Approximate values from a learned model (not calculations):

Q: What does ML-r²SCAN+rVV10 give for the magnesium–zinc anti-site defect pair in Sr2MgZnBi4 (space group No. 119) (charge: 0)?
A: The energy to exchange two nearby atoms is 0.12 eV.

Q: What does ML-r²SCAN give for the tin–arsenic anti-site defect pair in SnAs3 (space group No. 25) (charge: 0)?
A: The energy to exchange two nearby atoms is 0.56 eV.

Q: What does ML-r²SCAN give for Re and Ge on each other's sites in YRe2Ge2 (space group I4/mmm) (charge: 0)?
A: The energy to exchange two nearby atoms is 2.54 eV.

Task: estimate the ML-r²SCAN result for the boron–praseodymium anti-site defect pair in PrCrB4 (space group No. 55) (charge: 0).
Answer: energy to exchange two nearby atoms 9.04 eV

Task: estimate the ML-r²SCAN result for the bismuth–tin anti-site defect pair in Bi3Sn5 (space group No. 63) (charge: 0).
Answer: energy to exchange two nearby atoms 0.04 eV

Q: What does ML-r²SCAN give for Ge and Y on each other's sites in La3Y4Ge4 (space group Immm) (charge: 0)?
A: The energy to exchange two nearby atoms is 3.22 eV.

Q: What does ML-r²SCAN+rVV10 give for the lanthanum–yttrium anti-site defect pair in La2Y2H (space group No. 123) (charge: 0)?
A: The energy to exchange two nearby atoms is 0.07 eV.

Task: estimate the ML-r²SCAN result for P and Ge on each other's sites in Sr5Ge2P (space group I4/mcm) (charge: 0).
Answer: energy to exchange two nearby atoms 0.43 eV

Q: What does ML-r²SCAN+rVV10 give for the bismuth–strontium anti-site defect pair in Sr3Bi2Te6 (space group No. 166) (charge: 0)?
A: The energy to exchange two nearby atoms is 0.36 eV.

Task: estimate the ML-r²SCAN result for the bismuth–tellurium anti-site defect pair in Sc5Bi4Te (space group No. 71) (charge: 0).
Answer: energy to exchange two nearby atoms -0.12 eV

Q: What does ML-r²SCAN give for the germanium–aluminum anti-site defect pair in AlGeTe (space group No. 186) (charge: 0)?
A: The energy to exchange two nearby atoms is 1.13 eV.

Q: What does ML-r²SCAN give for the phosphorus–germanium anti-site defect pair in Ge2MgP (space group No. 122) (charge: 0)?
A: The energy to exchange two nearby atoms is 0.42 eV.

Q: What does ML-r²SCAN give for Co and Fe on each other's sites in Fe8Co2Al9Si (space group P3m1) (charge: 0)?
A: The energy to exchange two nearby atoms is -0.28 eV.

Q: What does ML-r²SCAN give for La and Y on each other's sites in LaYN2 (space group P4/mmm) (charge: 0)?
A: The energy to exchange two nearby atoms is -0.20 eV.

Q: What does ML-r²SCAN give for the niobium–sulfur anti-site defect pair in Nb14S5 (space group No. 62) (charge: 0)?
A: The energy to exchange two nearby atoms is 2.04 eV.

Task: estimate the ML-r²SCAN result for the bismuth–strontium anti-site defect pair in Sr2Pd6GeBi (space group No. 12) (charge: 0).
Answer: energy to exchange two nearby atoms 1.66 eV

Task: estimate the ML-r²SCAN+rVV10 result for Be and Si on each other's sites in Cu2BeSiTe4 (space group I-4) (charge: 0).
Answer: energy to exchange two nearby atoms 0.74 eV

Q: What does ML-r²SCAN give for the tellurium–indium anti-site defect pair in ZnInTe (space group No. 38) (charge: 0)?
A: The energy to exchange two nearby atoms is 1.19 eV.

Task: estimate the ML-r²SCAN result for Ru and Mg on each other's sites in ScMg2Ru (space group P4mm) (charge: 0).
Answer: energy to exchange two nearby atoms 1.81 eV

Q: What does ML-r²SCAN give for the vanadium–bismuth anti-site defect pair in V2BiC (space group No. 194) (charge: 0)?
A: The energy to exchange two nearby atoms is 3.75 eV.

Task: estimate the ML-r²SCAN+rVV10 result for the cadmium–magnesium anti-site defect pair in Mg2Cd7Hg7Te16 (space group No. 216) (charge: 0).
Answer: energy to exchange two nearby atoms -0.10 eV

Q: What does ML-r²SCAN give for the manganese–gallium anti-site defect pair in Mn13Ga3 (space group No. 38) (charge: 0)?
A: The energy to exchange two nearby atoms is 0.30 eV.

Task: estimate the ML-r²SCAN result for the fluorine–lead anti-site defect pair in PbF2 (plumbous fluoride) (space group No. 136) (charge: 0).
Answer: energy to exchange two nearby atoms 3.31 eV

Task: estimate the ML-r²SCAN+U result for Fe and Ti on each other's sites in SrFe3Ti4O12 (space group Im-3) (charge: 0).
Answer: energy to exchange two nearby atoms 0.91 eV